Predictions of a model fitted to DFT for real and hypothetical materials (not simulated directly)

Pd4Ti3C2 (space group C2/m, No. 12); ML-r²SCAN; shear modulus μ: 69 GPa
Cd9Mg3Rb8Te4S12 (space group Pc, No. 7); ML-r2SCAN+rVV10; shear modulus μ: 12.3 GPa
RuBiO2 (space group P21/m, No. 11); ML-r2SCAN+rVV10; shear modulus μ: 39.8 GPa
SnTi6O (space group P63/m, No. 176); ML-r²SCAN; shear modulus μ: 59 GPa
MgCaSe2 (space group C2, No. 5); ML-r2SCAN+rVV10; shear modulus μ: 28.6 GPa
Ni4Cu5Sc2Ge6 (space group P4/mmm, No. 123); ML-r²SCAN; shear modulus μ: 48.8 GPa
La3Si2As4 (space group P21/c, No. 14); ML-r²SCAN; shear modulus μ: 41.2 GPa
Ni2O5Se (space group R-3m, No. 166); ML-r2SCAN+U; shear modulus μ: 48.0 GPa
HfCo5Te8Pd10 (space group R3m); ML-r2SCAN+rVV10; shear modulus μ: 32.0 GPa
Ra3BaSi4B8O24 (space group Imm2, No. 44); ML-r²SCAN; shear modulus μ: 53 GPa
Ag2Ti3P (space group P4332, No. 212); ML-PBEsol; shear modulus μ: 55 GPa
CsSi3BP4 (space group P1, No. 1); ML-r²SCAN; shear modulus μ: 18.4 GPa
Ni3Co6Mn (space group R3m, No. 160); ML-r²SCAN; shear modulus μ: 95 GPa
BaSCl (space group Immm, No. 71); ML-r2SCAN+rVV10; shear modulus μ: 11.3 GPa
Bi8MoMg7Sb16 (space group P-4, No. 81); ML-r2SCAN+rVV10; shear modulus μ: 12.5 GPa
BiPdFe3 (space group P4/mmm, No. 123); ML-r²SCAN; shear modulus μ: 27.2 GPa
Fe11Ho2Si2Ge3C4 (space group P3m1, No. 156); ML-r²SCAN; shear modulus μ: 89 GPa
Ru2NbZn (space group Fm-3m); ML-r2SCAN+rVV10; shear modulus μ: 93 GPa
Al3Ti10Si11B4 (space group P-6m2, No. 187); ML-r²SCAN; shear modulus μ: 120 GPa
ZrTi2In5 (space group I4/mmm); ML-r²SCAN; shear modulus μ: 56 GPa
InVTa6 (space group Pm-3, No. 200); ML-r²SCAN; shear modulus μ: 77 GPa
Ag8Pt (space group I4/mmm); ML-r²SCAN; shear modulus μ: 34.8 GPa
MnGa3As4 (space group P-43m); ML-r²SCAN; shear modulus μ: 23.5 GPa
GaAu3BaS4 (space group P-1, No. 2); ML-r2SCAN+rVV10; shear modulus μ: 11.2 GPa